Machine-learning estimates, not calculations

Crystal; Space group; System; Theory; Binding energy, neutral complex from neutral partners [eV]
HfZrO4; Pc; P_Zr substitutional defect directly beside P at a site normally held by Zr, an ordered alloy; surrogate HSE06; 1.94